These calculated values have been blurred a little, so none is exact

Zn migration by the interstitial mechanism in Al2O3 [R-3c] (corundum, charge +2) was studied in approximate r2SCAN meta-GGA, where its three-dimensional migration energy equals 1.53 eV.
Interstitial As (Asᵢ) diffusion in ZnTe [F4̄3m] (zinc-blende, q = +1) was studied in approximate r2SCAN meta-GGA, where its three-dimensional migration energy equals 0.86 eV.
Within approximate r2SCAN meta-GGA, interstitial C (Cᵢ) diffusion in Ga₂O₃ [C2/m] (β-phase, q = +4) is found to have an E_m along [0 1 0] of 1.6 eV.
Within approximate r2SCAN meta-GGA, migration of the As_Si–V_Si pair in NiSi [Pnma] (orthorhombic) is found to have an E_m along [0 1 0] of 1.31 eV.
Within approximate HSE06 hybrid DFT, migration of the Sc_Be–V_Be pair in BeO [P6₃mc] (wurtzite, q = -1) is found to have a (0 0 1) in-plane migration barrier of 2.53 eV.
Within approximate r2SCAN meta-GGA, migration of the Fe_Ga–V_Ga pair in GaN [P6₃mc] (wurtzite, q = -3, unpaired electrons: 5) is found to have a (0 0 1) in-plane migration barrier of 1.97 eV.
Interstitial Ca (Caᵢ) diffusion in SnO₂ [P4₂/mnm] (rutile, q = +2) was studied in approximate r2SCAN meta-GGA, where its E_m along [0 0 1] equals 0.51 eV.
Within approximate r2SCAN meta-GGA, migration of the Cl_O–V_O pair in MgO [Fm3̄m] (rock-salt, q = +3) is found to have a three-dimensional migration energy of 2.35 eV.
O migration by the interstitial mechanism in Ge [Fd-3m] (diamond-cubic, charge 0) was studied in approximate r2SCAN meta-GGA (remark: At the highest saddle the closed shell isn't the lowest electronic state), where its three-dimensional migration energy equals 1.89 eV.
Within approximate HSE06 hybrid DFT, Sn migration by the vacancy mechanism in AlAs [F-43m] (zinc-blende, on Al's site, paired with a vacancy of Al, charge -2) is found to have a three-dimensional migration energy of 1.91 eV.